Properties predicted by machine learning for known or invented materials (not simulated directly).

compound & space group & theory & energy of formation [eV/atom] \\
\hline
tetragonal Mn$_{3}$CoAs$_{2}$ & P$\bar{4}$m2, tetragonal & ML-r2SCAN meta-GGA & -0.33 \\
monoclinic CuSnO$_{3}$ & Pc, monoclinic & ML-r2SCAN meta-GGA & -1.36 \\